Estimates, from a fitted model

Columns: ML-estimated highest Γ-point phonon frequency [cm⁻¹]; ML-estimated Debye θ [kelvin]
Zn(BrO3)2 880 244
Na2Co(SeO4)2 908 350
NdDyO3 602 400
CaNiGaF7 623 430
NI 1070 120
CaCoP2S7 (P-1) 613 271
VCoO3 714 491
CeTa2FeAsO10 939 393